A fitted model's guesses for possibly hypothetical materials (not first-principles results):

Crystal & Symmetry & Theory & Interband ε2 (1.5 eV) \\
\hline
Pt$_{5}$Ga$_{3}$ & No. 55 & ML-r²SCAN & 32.0 \\
V$_{4}$Ge$_{2}$AsS & No. 187 & ML-r²SCAN & 24.3 \\
Ni$_{8}$ScS$_{8}$ & No. 225 & ML-r²SCAN & 14.5 \\
Cs1 S4 Ta2 & Pm-3m, cubic & ML-r²SCAN & 1.13 \\